| Crystal | Symmetry | System | Method | Remark | Result |
|---|---|---|---|---|---|
| Co5Ge3 | I4/mcm | Co vacancy (V_Co) diffusion, path: the easiest | ML-r2SCAN on a learned potential's paths | - | migration barrier 1.19 eV |
| ZrNi4Rh | C2/m | - | ML-r2SCAN | - | plasma frequency 3.53 eV |
| Sc5CaNi4 | P4/mmm | - | ML-r2SCAN | - | plasma frequency 4.40 eV |
| VC(110) covered by Ir(001) | - | - | ML-r2SCAN+rVV10 | this method failed a lab check | work of separation 5.56 J/m² |
| BaNa6Mo2Pt3O13 | P21 | - | ML-r2SCAN | - | static permittivity 12.2 |
| LaMnGeSb3S9 | P-4 | evaluated at temperature T = 300 K | ML-r2SCAN+rVV10 | - | isotopically pure lattice thermal conductivity 0.79 W/(m K) |
| Y6ZnGe2S14 | P3 | - | ML-r2SCAN and r2SCAN+rVV10 | - | electronic permittivity 6.79 |
| anatase-type TiO2(101) covered by AgMg(110) | - | - | ML-r2SCAN+rVV10 with HSE06 band edges | - | electron barrier 0.09 eV |
| Na5V2Re2SbS10 | P-1 | - | ML-r2SCAN | - | energy of formation -1.05 eV/atom |
| La7Pt4Sn2 | I4cm | - | ML-r2SCAN | - | bulk modulus 60 GPa |
| amorphous H32Si38N14B16 at 1.956 g/cm³ | - | - | ML-r2SCAN | a learned potential made the glass | static dielectric constant 9.8 |
| Pt4Ni5Al3 | P3m1 | neutral Pt vacancy, Pt-rich | ML-r2SCAN | - | defect formation energy 0.99 eV |
| ScSiLaTiOx glass (Sc:Si:La:Ti = 61:17:14:8) | - | - | an ML model of a learned potential | - | density 4.08 g/cm³ |
| RbAuSe | Cmcm | - | ML-HSE06 | - | electronic permittivity 4.37 |
| Sr-terminated SrZrO3(101) covered by Sr(001) | - | - | ML-r2SCAN+rVV10 | this method failed a lab check | work of separation 0.88 J/m² |
| Ga0.375In0.625As/InP heterojunction on a (001) GaSb substrate | - | - | ML-HSE06 with spin–orbit coupling | this method failed a lab check | hole barrier from the first layer into the second 0.35 eV |
| monoclinic Ga4GeO8(001) on a tetragonal SnO2(100) substrate, fit 2 | - | - | ML-r2SCAN+rVV10 with HSE06 band edges | - | valence offset (film less substrate) 0.14 eV |
| amorphous As62Se38 | - | - | ML-HSE06 | a learned potential made the glass | predicted gap without tail states 1.94 eV |
| AlSiScSrOx glass (Al:Si:Sc:Sr = 68:16:12:4) | - | - | an ML model of a learned potential | - | density 2.98 g/cm³ |
| SrRh3C | Pm-3m | - | ML-r2SCAN | - | phonon-limited resistivity at 300 K 22.4 μΩ cm |
| Sb–Te–S glass (19 at.% Sb, 51 at.% Te and 30 at.% S) | - | - | ML-r2SCAN with HSE06's shift | a learned potential made the glass; this method failed a lab check | predicted Tauc gap 0.69 eV |
| InFO2 | R-3m | V_O[0] center, O-rich regime | ML-r2SCAN | - | defect formation energy 0.88 eV |
| KTlMn2Br6 | C2/c | - | ML-r2SCAN+U+rVV10 | - | mean electron mass 3.0 m_e |
| Ba0.5Ca0.5Zr0.25Sn0.75O3/CaTi0.25Zr0.75O3 heterojunction on a (001) NdGaO3 substrate | - | - | an ML model of a dielectric-dependent hybrid with spin–orbit coupling | this method failed a lab check | hole barrier from the first layer into the second -0.42 eV |